crystal & symmetry & theory & plasma energy [eV] \\
\hline
Ni3Pd2Rh & C2/m & ML-r²SCAN & 5.24 \\
AgB6Cu & I4/mmm & ML-r²SCAN & 3.37 \\
LaAgPd5ThS8 & Pmm2 & ML-r²SCAN & 2.02 \\
Al2CaZn & Cmcm & ML-r²SCAN & 4.62 \\
Ag5Ca4Cu2 & P2/m & ML-r²SCAN & 4.70 \\
Cd2Pt & Pnma & ML-r²SCAN & 5.94 \\
BaGaGeMo2 & P3m1 & ML-r²SCAN & 3.11 \\
Ti4Fe12GeB2 & Amm2 & ML-r²SCAN & 2.44 \\
Ir3RhSi2 & P4/mmm & ML-r²SCAN & 6.17 \\
ScSn6Te8 & R-3 & ML-r2SCAN+rVV10 & 1.49 \\
Al4Ga2Si6Ta15 & Cmce & ML-r²SCAN & 2.27 \\
GdO6Pd3 & Cmmm & ML-r2SCAN+U & 1.62 \\
AlIrRh6 & P4/mmm & ML-r²SCAN & 5.14 \\
Ca2Mn12P7 & Amm2 & ML-r²SCAN & 1.32 \\
CoTaTe4 & P-3m1 & ML-r2SCAN+rVV10 & 1.91 \\
BaCa2Zn4 & Immm & ML-r²SCAN & 3.93 \\